These calculated values have been blurred a little, so none is exact

Task: estimate the approximate HSE06 result for the F_O-W_In pair in InGaZnO4 in P2/m (an ordered alloy).
Answer: transition level above valence band (+3/+2) 1.85 eV

Task: estimate the approximate HSE06 result for interstitial Cu in monoclinic HfO2.
Answer: transition level above valence band (+2/+1) 2.46 eV